Machine-learning estimates, not calculations

Task: estimate the estimated r²SCAN+rVV10 result for the B2 YAg(110)/orthorhombic Bi2GeO5(100) interface (remark: this method failed a lab check: work of separation).
Answer: interfacial work of separation 2.64 J m⁻²

Task: estimate the estimated r²SCAN+rVV10 result for the cubic LaS(100)/orthorhombic Y3Ge4(001) interface.
Answer: interfacial work of separation 1.08 J m⁻²